Surrogate-model predictions for possibly hypothetical materials (not simulated directly)

an ML model of a dielectric-dependent hybrid + SOC run on interface of KTaO3 with BaxPb1−xTiO3 (x = 0.5) on a (001) GdScO3 substrate (remark: this method failed a lab check) finished: conduction band lineup (Ba0.5Pb0.5TiO3 measured from KTaO3) = -0.25 eV